Rough figures, taken from calculations and perturbed at random

{"formula": "baddeleyite (ZrO2)", "case": "substitutional germanium on the zirconium sublattice next to strontium at a zirconium site", "xc": "approximate HSE06", "binding energy (positive if they attract) (Ge_Zr(-2) + Sr_Zr(-2) → Ge_Zr–Sr_Zr(-4)) [eV]": -0.53}
{"formula": "beta-Ga2O3", "sg": "C2/m", "case": "zirconium at a gallium site beside substitutional nitrogen on the oxygen sublattice", "xc": "approximate HSE06", "location of ε(+2/+1) above the valence band edge [eV]": 1.93}
{"formula": "diamond cubic Si", "sg": "Fd-3m", "case": "Pt on Si's site next to S on Si's site", "xc": "approximate HSE06", "+2/+1 level relative to the VBM [eV]": 0.61}
{"formula": "monoclinic HfO2", "case": "C on O's site next to Sr on Hf's site", "xc": "approximate HSE06", "remark": "C_O–Sr_Hf(+4) may not be converged", "+4/+2 charge-state transition energy above the VBM [eV]": 2.07}
{"formula": "α-Al2O3", "case": "F_O-O_i pair", "xc": "approximate HSE06", "remark": "the host may rearrange around F_O–O_i(+2); the host may rearrange around F_O–O_i(+1)", "CBM-referenced depth of ε(+2/+1) [eV]": 6.89}
{"formula": "Si2N2O", "case": "Ge_i [+2], orthorhombic", "xc": "approximate r2SCAN", "kinetic barrier to long-range diffusion (along [0 0 1]) [eV]": 0.95}
{"formula": "tetragonal SrTiO3", "sg": "I4/mcm", "case": "complex of a vacancy on the O site and a vacancy on the Sr site", "xc": "approximate HSE06", "remark": "sensitive to the host's soft mode; the perfect host can distort, which the reference lacks; the host may rearrange around v_O–v_Sr(+2)", "E(+2/0) − E_VBM [eV]": 0.71}
{"formula": "α-quartz SiO2", "sg": "P3221", "case": "complex of a Ga_Si substitution and interstitial Li", "xc": "approximate HSE06", "remark": "Ga_Si–Li_i can rearrange into a lower defect", "charge transition level (+1/0) below the conduction band minimum [eV]": 7.6}
{"formula": "Hf0.5Zr0.5O2 in hafnia's polar orthorhombic form, with Hf and Zr in alternate (001) planes", "case": "first-neighbour pair formed by Y substituting for Hf and N on the O sublattice", "xc": "approximate HSE06", "remark": "the host may rearrange around N_O–Y_Hf(+6); N_O–Y_Hf(+6) may not be converged; the host may rearrange around N_O(+5); N_O(+5) may not be converged; the host may rearrange around Y_Hf(+1)", "stabilization energy of the pair in N_O(+5) + Y_Hf(+1) → N_O–Y_Hf(+6) [eV]": 1.04}
{"formula": "wurtzite ZnO", "case": "single Si atom replacing Zn directly beside one Li atom in place of a host Zn atom", "xc": "approximate HSE06", "remark": "Li_Zn probably holds its hole too weakly here", "binding energy (positive if they attract) (Fermi level at the conduction band's bottom) [eV]": 1.03}
{"formula": "2H-WSe2", "case": "N substituting for Se next to Nb at a site normally held by W", "xc": "approximate HSE06", "binding energy (Fermi level at the valence band's top) [eV]": 0.2}
{"formula": "cubic In2O3", "case": "complex of Hf in place of one In atom and Mo at an In site", "xc": "approximate HSE06", "+3/+2 level relative to the VBM [eV]": 1.85}
{"formula": "rhombohedral LaAlO3", "sg": "R-3c", "case": "nearest-neighbour pair of a vacant Al site and N at a site normally held by O", "xc": "approximate HSE06", "ε(+1/-3) − E_V [eV]": 2.45}
{"formula": "4H-SiC", "case": "B_Si-F_C pair", "xc": "approximate HSE06", "transition level above valence band (+2/0) [eV]": 1.96}
{"formula": "wurtzite GaN", "case": "C on N's site next to a vacancy of Ga", "xc": "approximate HSE06", "remark": "C_N–v_Ga(0) can rearrange into a lower defect; C_N–v_Ga can rearrange into a lower defect", "ε(0/-3) − E_V [eV]": 2.6}
{"formula": "InGaZnO4", "sg": "P2/m", "case": "single Al atom replacing Zn directly beside a vacancy left by a missing Zn atom, an ordered alloy", "xc": "approximate HSE06", "remark": "the host may rearrange around Al_Zn–v_Zn(+2); a lower state of Al_Zn–v_Zn(+2) may be missing; the host may rearrange around v_Zn(+1); a lower state of v_Zn(+1) may be missing", "complex binding energy, Al_Zn(+1) + v_Zn(+1) → Al_Zn–v_Zn(+2) [eV]": 0.33}
{"formula": "bulk 2H-MoS2", "case": "vacancy of Mo next to interstitial H", "xc": "approximate HSE06", "E(-1/-2) − E_VBM [eV]": 0.97}
{"formula": "Sc2O3", "sg": "Ia-3", "case": "C on interstitial sites with charge -2, bixbyite", "xc": "approximate HSE06", "kinetic barrier to long-range diffusion (in all three dimensions) [eV]": 2.41}
{"formula": "Si3N4", "case": "P(N) diffusing via V(N) with charge +1, β-phase", "xc": "approximate r2SCAN", "remark": "At the highest saddle the closed shell isn't the lowest electronic state", "activation energy for migration (along [0 0 1]) [eV]": 5.2}
{"formula": "hafnon, HfSiO4", "case": "Si on Hf's site next to Si on Hf's site", "xc": "approximate HSE06", "location of ε(+1/0) above the valence band edge [eV]": 1.34}
{"formula": "2H-WS2", "sg": "P63/mmc", "case": "C_S substitutional defect and a single Nb atom replacing W on neighbouring sites", "xc": "approximate HSE06", "binding energy for E_F pinned at the valence band's top [eV]": -0.04}
{"formula": "bixbyite Y2O3", "case": "F on O's site next to N on O's site", "xc": "approximate HSE06", "transition level above valence band (+1/0) [eV]": 2.74}
{"formula": "InP", "sg": "F-43m", "case": "interstitial W atoms, q = +1, zinc-blende, unpaired electrons: 1", "xc": "approximate HSE06", "remark": "The search reached its limit of time before it had tried every likely hop, so a lower path is likelier than usual; If the spin changes on the way, to 3 unpaired electrons, the barrier in r2SCAN could be as low as 0.95 eV; If the spin changes on the way, to 3 unpaired electrons, the barrier in HSE06 could be as low as 0.78 eV", "hopping barrier for long-range diffusion (in all three dimensions) [eV]": 1.34}
{"formula": "La2O3", "sg": "P-3m1", "case": "interstitial molybdenum diffusion, hexagonal, charge +2", "xc": "approximate r2SCAN", "remark": "The lowest form's or the saddle's largest moves, in the smaller cell and then in HSE06, add up to over 0.8 Å, so HSE06's value is less sure; If the spin changes on the way, to 2 unpaired electrons, the barrier in r2SCAN could be as low as 2.43 eV; If the spin changes on the way, to 2 unpaired electrons, the barrier in HSE06 could be as low as 2.43 eV", "rate-limiting migration barrier (within the (0 0 1) plane) [eV]": 2.96}
{"formula": "zinc-blende GaP", "sg": "F-43m", "case": "nearest-neighbor pair of the Ga vacancy and a Cd atom occupying a Ga site", "xc": "approximate HSE06", "remark": "Cd_Ga–v_Ga can rearrange into a lower defect; v_Ga can rearrange into a lower defect", "binding energy at E_F = mid-gap [eV]": 0.26}
{"formula": "diamond", "case": "V_C vacancy beside beryllium at a carbon site", "xc": "approximate HSE06", "binding energy (Fermi level at mid-gap) [eV]": 3.85}
{"formula": "rock-salt MgO", "case": "interstitially diffusing F [+1]", "xc": "approximate HSE06", "remark": "At the highest saddle the closed shell isn't the lowest electronic state", "migration enthalpy (in all three dimensions) [eV]": 3.28}
{"formula": "zinc-blende GaSb", "case": "beryllium in place of one gallium atom paired with a V_Sb vacancy", "xc": "approximate HSE06", "remark": "the host may rearrange around Be_Ga–v_Sb(-2); v_Sb(-1) can rearrange into a lower defect; v_Sb can rearrange into a lower defect", "binding energy for Be_Ga(-1) + v_Sb(-1) → Be_Ga–v_Sb(-2) [eV]": -0.04}
{"formula": "litharge-type SnO", "case": "1NN complex of substitutional K on the Sn site with F at a site normally held by O", "xc": "approximate HSE06", "binding energy (positive if they attract) (Fermi level at mid-gap) [eV]": 0.58}
{"formula": "wurtzite AlN", "case": "complex of a Be_Al substitution and magnesium replacing an aluminum atom", "xc": "approximate HSE06", "association energy for Be_Al(0) + Mg_Al(0) → Be_Al–Mg_Al(0) [eV]": 0.28}